Estimated by a model fitted to DFT

TiO2, 0 state of the interstitial Zn atom, anatase by surrogate HSE06 → energy barrier for diffusion (excluding formation) 0.91 eV
GaSb, +1 state of the Ag_Ga-V_Ga pair, zinc-blende by ML-estimated r2SCAN → migration energy 1.4 eV
GeO2, Br(O) diffusing via V(O) in the +3 charge state, α-quartz by surrogate r2SCAN → migration enthalpy 2.64 eV
Y3Al5O12, S interstitial in the +2 charge state, garnet by surrogate r2SCAN → rate-limiting migration barrier 1.24 eV
SiC (F-43m), Bi migration by the vacancy mechanism, 3C, on C's site, paired with a vacancy of C, charge 0 by estimated r2SCAN → migration barrier 6 eV
ZnS (F-43m), interstitial As atom in charge state +1, zinc-blende by ML-r2SCAN → migration barrier 0.68 eV
Ga2O3, diffusing P interstitials with charge -1, β-phase by ML-estimated r2SCAN → rate-limiting migration barrier 0.86 eV
ZrSiO4, Ca_int(+2), zircon-type by surrogate r2SCAN → kinetic barrier to long-range diffusion 0.25 eV
GaAs, diffusing Hf interstitials carrying total charge 0, zinc-blende by ML-predicted r2SCAN → diffusion barrier 1.71 eV
Si (Fd-3m), Na_Si with a neighbouring V_Si carrying total charge +1, diamond-cubic by surrogate r2SCAN → rate-limiting migration barrier 2.01 eV
bixbyite Sc2O3, Nb_i in the +2 charge state by estimated r2SCAN → activation energy for migration 2.31 eV
GaP, W_Ga + V_Ga complex [-2], zinc-blende by ML-predicted r2SCAN → kinetic barrier to long-range diffusion 2.49 eV
hafnon, HfSiO4, interstitial Ru [+3] by ML-estimated r2SCAN → diffusion barrier 1.02 eV
Al2O3 (R-3c), Te_O–V_O complex, q = -2, corundum by ML-r2SCAN → activation energy for migration 5.25 eV
HfO2 (Pca21), interstitially diffusing N, q = -3, polar orthorhombic by estimated r2SCAN → energy barrier for diffusion (excluding formation) 1.33 eV
CdTe, Au in interstitial configuration with charge +1, zinc-blende by estimated r2SCAN → migration barrier 0.53 eV
ZrO2 (P42/nmc), vacancy-mediated Ge_Zr (V_Zr partner), q = -4, tetragonal by ML-predicted r2SCAN → migration barrier 2.83 eV
Y2O3 (Ia-3), +3 state of N_i, bixbyite by ML-r2SCAN → activation energy for migration 1.1 eV
InGaZnO4 (P2/m), W migration by the interstitial mechanism, ordered crystalline, charge +2 by ML-r2SCAN → rate-limiting migration barrier 1.22 eV
InP (F-43m), N_i, q = +2, zinc-blende by estimated r2SCAN → migration barrier 1.54 eV
orthorhombic YF3, mobile interstitial Ge in charge state +4 by ML-predicted r2SCAN → migration barrier 2.08 eV
BeO, interstitial Ti atom, q = +2, wurtzite by estimated r2SCAN → hopping barrier for long-range diffusion 1.52 eV
NiSi (Pnma), F migration by the interstitial mechanism, orthorhombic by ML-estimated r2SCAN → activation energy for migration 0.51 eV
tetragonal stannous oxide, diffusion of interstitial vanadium, 5+ charge state by ML-estimated DFT-HSE06 → migration barrier 1.25 eV